Estimated by a model fitted to DFT

ML-predicted r2SCAN+rVV10 run on tetragonal MgF2(110) covered by cubic ScPdSb(100) finished: separation work = 0.68 J m-2
ML-predicted r2SCAN+rVV10 run on Pm-3m Ti3AlC(100) on I41/amd Sn(101) finished: separation work = 2.3 J m-2
ML-predicted r2SCAN+rVV10 run on Fm-3m Ag(100) on Fm-3m Mg2Ge(110) (remark: this method failed a lab check: work of separation) finished: separation work = 1.62 J m-2
ML-predicted r2SCAN+rVV10 run on P63/mmc Ti(0001) on I4/mmm Ba2ZrS4(001) (remark: this method failed a lab check: work of separation) finished: separation work = 1.76 J m-2